{"compound": "Na₂SbAsS₄", "space_group": "P1̄, #2", "method": "ML-r2SCAN+rVV10", "shear modulus G [GPa]": 13.4}
{"compound": "Hf₅Zr₃Cr", "space_group": "P6̄2m, #189", "method": "ML-r2SCAN", "shear modulus G [GPa]": 49}
{"compound": "Ag₃Pd", "space_group": "P6̄m2, #187", "method": "ML-r2SCAN", "shear modulus G [GPa]": 36.6}
{"compound": "NaGeAs", "space_group": "P63mc", "method": "ML-r2SCAN", "shear modulus G [GPa]": 25.5}
{"compound": "ScAu₈Zn₄", "space_group": "I4/mmm, #139", "method": "ML-r2SCAN", "shear modulus G [GPa]": 24.3}
{"compound": "Y₅ScS₆", "space_group": "C2/m, #12", "method": "ML-r2SCAN+rVV10", "shear modulus G [GPa]": 51}
{"compound": "CaCrTeO6", "space_group": "Pc", "method": "ML-r2SCAN+U", "shear modulus G [GPa]": 61}
{"compound": "SrIr", "space_group": "R3̄m, #166", "method": "ML-r2SCAN+rVV10", "shear modulus G [GPa]": 14.9}